Machine-learning estimates, not calculations

Q: What does ML-estimated HSE06 give for Ge on Zr's site next to Sc on Si's site in ZrSiO4 [I41/amd]?
A: The pairing energy (energy cost of separating the pair) for Ge(Zr)⁰ + Sc(Si)⁰ ⇌ (Ge(Zr)–Sc(Si))⁰ is 0.84 eV.

Task: estimate the ML-HSE06 result for the P(C)-Se(C) complex in 4H-SiC.
Answer: pairing energy (energy cost of separating the pair) for neutral pair from neutral constituents -0.07 eV

Q: What does surrogate HSE06 give for the Sn(Mg)-Y(Mg) complex in MgO [Fm-3m]?
A: The pairing energy (energy cost of separating the pair) for Sn(Mg)²⁺ + Y(Mg)⁺ ⇌ (Sn(Mg)–Y(Mg))³⁺ is -0.86 eV.

Task: estimate the ML-predicted HSE06 result for the Be(Al)-Sc(Al) complex in w-AlN.
Answer: pairing energy (energy cost of separating the pair) for neutral pair from neutral constituents 0.12 eV

Task: estimate the ML-HSE06 result for the V(O)-Cr(i) complex in low quartz (SiO2).
Answer: pairing energy (energy cost of separating the pair) for neutral pair from neutral constituents 1.19 eV

Q: What does ML-estimated HSE06 give for the Nb(Ga)-C(i) complex in zinc blende GaAs?
A: The pairing energy (energy cost of separating the pair) for Nb(Ga)⁰ + C(i)⁻ ⇌ (Nb(Ga)–C(i))⁻ is 0.81 eV.

Task: estimate the ML-predicted HSE06 result for N on O's site next to interstitial Na in monoclinic HfO2 [P21/c].
Answer: pairing energy (energy cost of separating the pair) for N(O)⁻ + Na(i)⁻ ⇌ (N(O)–Na(i))²⁻ 0.03 eV

Q: What does ML-HSE06 give for C on Ca's site next to Ca on F's site in CaF2 [Fm-3m]?
A: The pairing energy (energy cost of separating the pair) for C(Ca)⁰ + Ca(F)⁺ ⇌ (C(Ca)–Ca(F))⁺ is 3.95 eV.

Task: estimate the surrogate HSE06 result for Li on In's site next to Na on Ga's site in InGaZnO4 [P2/m] (an ordered alloy).
Answer: pairing energy (energy cost of separating the pair) for Li(In)⁺ + Na(Ga)⁰ ⇌ (Li(In)–Na(Ga))⁺ 1.48 eV

Task: estimate the surrogate HSE06 result for Cu on Al's site next to Hf on Al's site in α-Al2O3 [R-3c].
Answer: pairing energy (energy cost of separating the pair) for neutral pair from neutral constituents 6.12 eV

Q: What does ML-predicted HSE06 give for a B atom occupying a Si lattice site neighboring the vanadium interstitial in beta-Si3N4?
A: The pairing energy (energy cost of separating the pair) for B(Si)⁻ + vanadium(i)⁻ ⇌ (B(Si)–vanadium(i))²⁻ is -0.03 eV.

Q: What does ML-predicted HSE06 give for the B(Hf)-In(Hf) complex in hafnon (HfSiO4)?
A: The pairing energy (energy cost of separating the pair) for neutral pair from neutral constituents is 1 eV.

Q: What does ML-HSE06 give for Hf on Ga's site next to interstitial Li in wurtzite GaN [P63mc]?
A: The pairing energy (energy cost of separating the pair) for neutral pair from neutral constituents is -0.39 eV.

Task: estimate the surrogate HSE06 result for N on B's site next to interstitial Fe in h-BN [P63/mmc].
Answer: pairing energy (energy cost of separating the pair) for neutral pair from neutral constituents 2.86 eV

Q: What does ML-estimated HSE06 give for the Mo(Zr)-Zn(Zr) complex in baddeleyite (ZrO2)?
A: The pairing energy (energy cost of separating the pair) for neutral pair from neutral constituents is 4.72 eV.

Q: What does ML-estimated HSE06 give for Ge on Si's site next to O on Si's site in diamond cubic Si [Fd-3m]?
A: The pairing energy (energy cost of separating the pair) for Ge(Si)⁰ + O(Si)²⁺ ⇌ (Ge(Si)–O(Si))²⁺ is 0.25 eV.